formula	symmetry	method	result
Mn2Nb2O7	C2/m, No. 12	ML-r2SCAN+U shifted to the HSE06 gap	efficiency of an ideal solar cell 0.5 μm thick by direct absorption 0.8 %
Ge3BiAs4	Cmmm, No. 65	ML-r2SCAN+rVV10	width of hyperbolic range 0.000 eV
Nb2O5(111) [C2/c]/La2O2Se(01-11) [P-3m1]	-	ML-r2SCAN+rVV10	shortest distance across 1.97 Å
Zr4Ag6TeF20	P42/mnm, No. 136	ML-r2SCAN shifted to the HSE06 gap	efficiency of an ideal solar cell 0.5 μm thick by direct absorption 0.0 %